## orthorhombic Sc₄Nb₃Rh (Pmmm)
ML-r2SCAN meta-GGA results
intraband plasma frequency: 3.76 eV

## triclinic C₁₈H₁₅Cl₃PAs (P-1)
ML-r2SCAN+rVV10 results
hole eff. mass: 9.4 m0

## K3YAc2O6 (C2/m)
ML-HSEsol results
clamped-ion dielectric permittivity ε(∞): 3.25

## tetragonal ScNb₅C₆ (P4/mmm), (103) facet
ML-r2SCAN+rVV10 results
workfunction: 3.67 eV

## trigonal LaGaTeO₆ (P-31c)
ML-r2SCAN+U and HSE06 results
static εr: 14.0

## indium-tin-silicon glass (43 at.% In, 27 at.% Sn and 30 at.% Si)
ML-r2SCAN+rVV10 results
remark: a learned potential made the glass
elastic modulus (E): 50.4 GPa

## rhombohedral Ca₃CdZnAs₂S₂ (R3m), neutral vacancy on the S sublattice (VS), S-rich chemical potentials
ML-r2SCAN+rVV10 results
ΔEf: 5.38 eV

## Tl3Zn2MnF9 (P-3m1)
ML-r2SCAN+U+rVV10 results
shear modulus of elasticity: 30.6 GPa

## amorphous Al/Hf-doped Sc₂O₃ (18 cation % Al and 5 cation % Hf)
ML-r2SCAN+rVV10 results
remark: a learned potential made the glass
density: 4.10 g/cc

## Ca2LaZn2Ge2 (R-3m), (10-11) surface
ML-r2SCAN+rVV10 results
surface energy per unit area: 0.95 J m-2

## Ba₀.₅Pb₀.₅SnO₃–CaTiO₃ heterointerface grown on AgTa₀.₂₅Sb₀.₇₅O₃(001)
an ML model of a dielectric-dependent hybrid with spin–orbit coupling results
remark: this method failed a lab check
valence band offset (Ba₀.₅Pb₀.₅SnO₃ relative to CaTiO₃): 0.14 eV

## ZrN(100)/single-layer PbI₂
ML-r2SCAN+rVV10 with HSE06 band edges results
remark: this method failed a lab check
Schottky barrier height for electrons: 0.45 eV

## triclinic Sr₉As₃P₄ (P1)
ML-r2SCAN meta-GGA results
r2SCAN electronic dielectric constant: 7.89

## tetragonal Ir₅Ge₇ (I4mm)
ML-PBEsol with spin–orbit coupling results
electron-phonon resistivity at 300 K: 83 μΩ-cm

## monoclinic MgMoO₄ (C2/m), H interstitial (Hᵢ)
ML-DD-RSH-CAM results
remark: further charges may be stable
trap level Et − Ev (0/-): 6.34 eV

## trigonal Hf₂Tl₂N (P-3m1), (10-14) facet
ML-r2SCAN meta-GGA results
surface energy per unit area: 0.89 J m-2